Surrogate-model predictions

Crystal  Symmetry  System  Theory  Result
monoclinic HfO2  P21/c  V_O-Ni_i pair  ML-predicted HSE06  neutral binding energy 1.09 eV
sapphire (Al2O3)  -  interstitial aluminum paired with an oxygen atom at an interstitial site  surrogate HSE06  defect-pair binding energy for Al_i(+3) + O_i(-2) → Al_i–O_i(+1) 3.96 eV